{"formula": "P63/mmc Ho(10-11)/R-3 MgTiO3(0001) interface", "xc": "ML-r²SCAN+rVV10 with HSE06 band edges", "remark": "this method failed a lab check; 4f levels left out", "Φ_Bn [eV]": 0.5}
{"formula": "P-3m1 ZrTe2(0001)/I-42d CuPN2(110) interface, lattice match 3", "xc": "ML-r²SCAN+rVV10 with HSE06 band edges", "remark": "this method failed a lab check", "Φ_Bn [eV]": 2.2}
{"formula": "Pmmn RuB2(110) on Pm-3m CsPbBr3(100)", "xc": "ML-r²SCAN+rVV10 with HSE06 band edges", "remark": "this method failed a lab check", "Φ_Bn [eV]": 0.7}
{"formula": "Pm-3m ErMg(100)/P4mm PbTiO3(100) interface", "xc": "ML-r²SCAN+rVV10 with HSE06 band edges", "remark": "this method failed a lab check; 4f levels left out", "Φ_Bn [eV]": 0.2}
{"formula": "Fm-3m NiSi2(111)/P4/nmm CaHCl(001) interface", "xc": "ML-r²SCAN+rVV10 with HSE06 band edges", "remark": "this method failed a lab check", "Φ_Bn [eV]": 2.2}
{"formula": "Fm-3m La(100)/Fm-3m Li2O(111) interface", "xc": "ML-r²SCAN+rVV10 with HSE06 band edges", "remark": "this method failed a lab check", "Φ_Bn [eV]": 2.5}
{"formula": "P-3m1 PtTe2(0001) on P212121 Ag2SiO3(010)", "xc": "ML-r²SCAN+rVV10 with HSE06 band edges", "remark": "this method failed a lab check", "Φ_Bn [eV]": 0.7}
{"formula": "Fm-3m Ag(110)/R3m CsGeI3(11-20) interface", "xc": "ML-r²SCAN+rVV10 with HSE06 band edges", "remark": "this method failed a lab check", "Φ_Bn [eV]": 0.4}